an ML model of a learned potential predicts that amorphous Ge17Te70As13 has a ρ of 5.31 g/cm³.
an ML model of a learned potential predicts that a-Ga19S49Te32 has a ρ of 4.17 g/cm³.
an ML model of a learned potential predicts that amorphous Ge15Se70Te15 has a ρ of 4.33 g/cm³.
an ML model of a learned potential gives amorphous Si69Mg27Ti4 oxide a ρ of 2.39 g/cm³.
an ML model of a learned potential predicts that amorphous Si33As9Te44Se14 has a ρ of 4.01 g/cm³.
an ML model of a learned potential predicts that a-Y0.48Si0.24Al0.22Ti0.06O1.65 has a ρ of 4.02 g/cm³.
an ML model of a learned potential gives a-SiBaOxNy (Si:Ba = 82:18, O:N = 60:40) a ρ of 3.23 g/cm³.
an ML model of a learned potential predicts that a-AlTiOxNy (Al:Ti = 83:17, O:N = 86:14) has a ρ of 3.20 g/cm³.
an ML model of a learned potential predicts that a-As11S89 has a ρ of 2.22 g/cm³.
an ML model of a learned potential gives amorphous Sb20Al6Se74 a ρ of 4.75 g/cm³.
an ML model of a learned potential gives amorphous La54Al40Si6 oxide a ρ of 4.90 g/cm³.
an ML model of a learned potential predicts that a-Si0.78Y0.12Mg0.1O1.84 has a ρ of 2.59 g/cm³.
an ML model of a learned potential predicts that a-AlSiYOxNy (Al:Si:Y = 49:34:17, O:N = 64:36) has a ρ of 3.37 g/cm³.
an ML model of a learned potential gives a-S33Te67 a ρ of 5.01 g/cm³.
an ML model of a learned potential gives a-Si0.43Y0.37La0.2O1.715 a ρ of 4.38 g/cm³.
an ML model of a learned potential predicts that amorphous Si80Ti20 oxynitride with 40% N has a ρ of 2.85 g/cm³.
an ML model of a learned potential predicts that amorphous As23Ga38Si9Se23Te7 has a ρ of 4.63 g/cm³.
an ML model of a learned potential gives a-SiMgOxNy (Si:Mg = 70:30, O:N = 93:7) a ρ of 2.48 g/cm³.
an ML model of a learned potential gives amorphous Ge68Mg32 oxide a ρ of 3.45 g/cm³.
an ML model of a learned potential predicts that amorphous Si51La45Ti4 oxynitride with 25% N has a ρ of 4.63 g/cm³.
an ML model of a learned potential predicts that amorphous Ga17Te83 has a ρ of 5.53 g/cm³.
an ML model of a learned potential predicts that a-SrSiOxNy (Sr:Si = 52:48, O:N = 94:6) has a ρ of 3.65 g/cm³.
an ML model of a learned potential predicts that a-GaSrOxNy (Ga:Sr = 75:25, O:N = 65:35) has a ρ of 4.37 g/cm³.
an ML model of a learned potential gives a-TaSiOxNy (Ta:Si = 53:47, O:N = 86:14) a ρ of 4.96 g/cm³.